crystal & symmetry & system & method & remark & result \\
\hline
K4Na6Sb5As5O30 & P21/c & migration of the arsenic vacancy, ion charge: 2, path: the easiest & ML-r2SCAN on a learned potential's paths & - & activation energy for migration 2.11 eV \\
Y5Cr4Ru4 & I4/mmm & - & ML-r2SCAN & - & formation energy from the elements -0.12 eV atom⁻¹ \\
a-Si48N28H24 (at.%, mass density 2.066 g cm⁻³) & - & - & ML-r2SCAN+rVV10 & a learned potential made the glass & formation energy relative to the pure elements -0.41 eV atom⁻¹ \\
CdC6O4Cl2·3H2O & C2/c & - & ML-r2SCAN+rVV10 & - & hole eff. mass 4.3 m0 \\